crystal	symmetry	case	functional	surface formation energy [J/m^2]
HgGaTlGeAs₄	P222, orthorhombic	(201) face	ML-r²SCAN	0.48
Pd₅AgGa₂	Cmmm, orthorhombic	(221) face	ML-r²SCAN	1.29
C₁₂H₁₆S₂	Pm, monoclinic	(201̄) face	ML-r2SCAN+rVV10	0.09
yttrium cyanamide (Y₂(CN₂)₃)	R3̄c, rhombohedral	(011̄2) face	ML-r²SCAN	0.56